However they are worded, all statements below give machine-learned estimates of the named method's results, not calculations or measurements. Some random noise has been added.

Within the estimated DFT-r2SCAN approximation, the segregation energy (best interface site versus semiconductor bulk, negative values favour pile-up) for substitutional B at an interface site in the Ti5Sn3/Si(111) stack (remark: an idealized interface) takes the value about -0.9 eV.
In this work, the incremental binding energy (separate cluster and interstitial minus the combined complex, all neutral) for the complex formed when Ta at an interstitial site joins a vacancy with one P on neighbouring lattice sites in diamond-cubic Ge (Fd-3m) at the estimated DFT-HSE06 level is 3.29 eV.
Result for C on a host lattice site where Os meets Si(110) (remark: an idealized interface), estimated DFT-r2SCAN level, segregation energy (final minus initial energy as the dopant leaves the semiconductor interior for the best interface site): about -0.49 eV.
The short answer is that the estimated r2SCAN+rVV10 relaxed separation work (lower of the values for leaving the impurity on the film or on the substrate) for TiN(001) on TiSi2(001) (C49 type) with Zr impurities at 8.4e14 cm⁻² trapped beneath the film (remark: this method has passed no lab check, and failed one on pairs that react) is 2.5 J/m^2.
This section concerns Cr(110) deposited over N at a dose of 8.7e14 cm^-2 on TaN(001) (rock salt type) (remark: this method has passed no lab check, and failed one on pairs that react), whose impurity-modified work of separation in estimated r2SCAN+rVV10 is 3.3 J/m^2.
With estimated DFT-r2SCAN, the minimum segregation energy (interface minus semiconductor interior, at the most favourable site) for the Mo (bcc)/Si(001) interface with the Pt interstitial (remark: an idealized interface) is -1.60 eV.
When CuAu(101) deposited over 8.8 atoms of Mn per square nanometre on rock salt-type TaC(001) (remark: not checked against measurements) is treated with estimated DFT-r2SCAN, the separation energy per unit area (after relaxation, impurity kept on the side that minimizes the energy) is 2.4 J/m^2.
In this work, the relaxed adhesion energy (work per area to split the interface, minimized over which surface keeps the impurity) for a film of Mo(110) on berlinite-type AlPO4(10-12) with 10.4 atoms of H per square nanometre at the interface (remark: this method failed a lab check: a work of adhesion's change between two substrates) at the estimated r2SCAN+rVV10 level is about 1.1 J/m^2.
